Estimates from a network trained on simulations for materials that may not exist (not simulated directly):

When Ti₄SnS₈ (R3̄m, no. 166) is calculated with ML-r²SCAN, the second-order elastic constant C11 is 118 GPa.
We ran ML-r²SCAN on Ti6IrV (Pm-3) and found that its second-order elastic constant C11 is 202 GPa.
When Sr₃AgMnO₆ (R3̄c, no. 167) is calculated with ML-r²SCAN, the second-order elastic constant C11 is 181 GPa.
We ran ML-r²SCAN on Sb₂Cu₂ZrO₄S₂ (I4/mmm, no. 139) and found that its second-order elastic constant C11 is 237 GPa.
We ran ML-r²SCAN on Mn₉Pt₄ (C2/m, no. 12) and found that its second-order elastic constant C11 is 224 GPa.
We ran ML-r²SCAN on Sr2Ca2GdV12Ag4 (P3) and found that its second-order elastic constant C11 is 110 GPa.
We ran ML-r²SCAN on WPt5 (Cmmm) and found that its second-order elastic constant C11 is 382 GPa.
When Sc2WIr3 (P-6) is calculated with ML-r²SCAN, the second-order elastic constant C11 is 355 GPa.
When Mn₈V₂₀Cr₇Ru (Fm3̄m, no. 225) is calculated with ML-r²SCAN, the second-order elastic constant C11 is 253 GPa.
When CaS₄O₁₃ (C2/c, no. 15) is calculated with ML-r²SCAN, the second-order elastic constant C11 is 45 GPa.
We ran ML-r²SCAN on MgF₂ (Pa3̄, no. 205) and found that its second-order elastic constant C11 is 209 GPa.
When Sc₅HfAl₃ (P6̄m2, no. 187) is calculated with ML-r²SCAN, the second-order elastic constant C11 is 153 GPa.
We ran ML-r²SCAN on Mn₂Zn₆Ge (C2/m, no. 12) and found that its second-order elastic constant C11 is 151 GPa.
When TmRu₄B₄ (P4₂/nmc, no. 137) is calculated with ML-r²SCAN, the second-order elastic constant C11 is 431 GPa.
We ran ML-r²SCAN on Sc₂RhMg (P4/mmm, no. 123) and found that its second-order elastic constant C11 is 129 GPa.
When BiSe₂ (P3̄m1, no. 164) is calculated with ML-r²SCAN+rVV10, the second-order elastic constant C11 is 68 GPa.
We ran ML-r²SCAN on La₅Al₄Cu₁₄ (I4̄m2, no. 119) and found that its second-order elastic constant C11 is 130 GPa.
When Ta3W (Fm-3m) is calculated with ML-r²SCAN+rVV10, the second-order elastic constant C11 is 330 GPa.
When Bi₂Mn(SeO₃)₄ (P2₁/c, no. 14) is calculated with ML-r²SCAN, the second-order elastic constant C11 is 78 GPa.
When Na3TbMo2O6 (C2/m) is calculated with ML-r²SCAN+U, the second-order elastic constant C11 is 220 GPa.
We ran ML-r²SCAN+rVV10 on Cu₃Bi₄Sb₂ (P1̄, no. 2) and found that its second-order elastic constant C11 is 70 GPa.
We ran ML-r²SCAN on Fe₇As₁₇ (C2/m, no. 12) and found that its second-order elastic constant C11 is 244 GPa.
We ran ML-r²SCAN+rVV10 and r²SCAN on NaBaP (P6̄2m, no. 189) and found that its second-order elastic constant C11 is 70 GPa.
We ran ML-r²SCAN on MgZnNiIr (P4₂/mmc, no. 131) and found that its second-order elastic constant C11 is 245 GPa.
When BaCaPd (Cmcm, no. 63) is calculated with ML-r²SCAN, the second-order elastic constant C11 is 37 GPa.
We ran ML-r²SCAN on CaMnPdGe₂ (I4̄m2, no. 119) and found that its second-order elastic constant C11 is 149 GPa.
We ran ML-r²SCAN on LaCuIn (P6̄2m, no. 189) and found that its second-order elastic constant C11 is 103 GPa.
We ran ML-r²SCAN on Y4Mg3Zr12MnN20 (P4mm) and found that its second-order elastic constant C11 is 424 GPa.
When K₃In(BrO₃)₆ (P1̄, no. 2) is calculated with ML-r²SCAN, the second-order elastic constant C11 is 49 GPa.
When Y₂Fe₂CuNiGe₄ (P4mm, no. 99) is calculated with ML-r²SCAN, the second-order elastic constant C11 is 178 GPa.
When Mn2Rh4GaSi (P4/mmm) is calculated with ML-r²SCAN, the second-order elastic constant C11 is 359 GPa.
When YMg₂Au₂Co₂ (R3̄m, no. 166) is calculated with ML-r²SCAN, the second-order elastic constant C11 is 155 GPa.